Compound & Space group & Case & Method & Remark & Result \\
\hline
RuCoFe$_{3}$Ba & Fmm2 & - & ML-DFT-r2SCAN & - & bulk modulus 78 GPa \\
Fr$_{2}$SbSe$_{4}$ & Pnma & - & ML-r2SCAN+rVV10 & - & mean electron mass 1.08 m_e \\
MoTa$_{2}$N$_{5}$(100) & P2$_{1}$/c & - & ML-DFT-r2SCAN & - & work function 5.17 eV \\
Mg2SiS4 & I-4 & (123) surface & ML-r2SCAN+rVV10 & - & surface energy 0.73 J/m2 \\
InGa3N4 & Cm & Si on Ga's site & ML-DFT-HSE06 & further charges may be stable & transition level above valence band (+1/0) 2.14 eV \\
CdS (11-20) (P6$_{3}$mc)/B$_{6}$As (10-11) (R-3m) stack & - & - & ML-r2SCAN+rVV10 with HSE06 band edges & - & valence offset (film less substrate) -0.46 eV \\
C12H18N2O2 & C2/c & - & ML-r2SCAN+rVV10 & - & estimated band gap 4.12 eV \\
CaBa$_{5}$Te$_{6}$ & C2/m & - & ML-r2SCAN+rVV10 & - & mean electron mass 0.38 m_e \\